| compound | space group | functional | result |
|---|---|---|---|
| RuAl(110) on CaF2(111) (fluorite structure) | - | ML-r2SCAN+rVV10 with HSE06 band edges | n-type SBH 3.6 eV |
| orthorhombic La₂ZrS₄ | Cmmm | ML-HSE06 | predicted band gap 0.0 eV |